Estimated by a model fitted to DFT

| Compound | Symmetry | System | Method | Remark | Result |
|---|---|---|---|---|---|
| 4H-SiC | P63mc | tin in place of one silicon atom next to an extra, interstitial nickel atom | estimated HSE06 | shallow levels aren't counted | charge transition level (+1/0) below the conduction band minimum 2.1 eV |
| wurtzite GaN | - | nearest-neighbor pair of substitutional Ti on the Ga sublattice and a S atom occupying a N site | ML-predicted HSE06 | shallow levels aren't counted | transition level below conduction band (+2/+1) 1.19 eV |
| alpha-Al2O3 | R-3c | P occupying one Al site and the Cu interstitial on neighbouring sites | ML-HSE06 | shallow levels aren't counted | energy of the -1/-3 transition below the conduction band bottom 1.17 eV |
| silicon | - | Cu interstitial and Pt at a site normally held by Si on neighbouring sites | ML-estimated HSE06 | shallow levels aren't counted | depth of the +1/0 level below the CBM 0.67 eV |